{"compound": "LuTlS2", "space_group": "R-3m", "system": "(0001) slab", "method": "ML-r2SCAN+rVV10", "ionization potential [eV]": 4.4}
{"compound": "AgCaAs", "space_group": "P63mc", "system": "vacancy on the As sublattice", "method": "ML-DD-RSH-CAM", "remark": "further charges may be stable", "transition level above valence band (0/-1) [eV]": 0.4}